# Neural-network predictions for materials that may not exist

We ran ML-r2SCAN+rVV10 with HSE06 band edges on an orthorhombic IrGe (001) contact on cubic BaS (100) (remark: this method failed a lab check) and found that its n-type SBH is 0.9 eV.
We ran ML-r2SCAN on Pt3Pb/a-Al2O3 (remark: a learned potential made the glass; this method failed a lab check) and found that its effective gate work function φ_m,eff is 4.7 eV.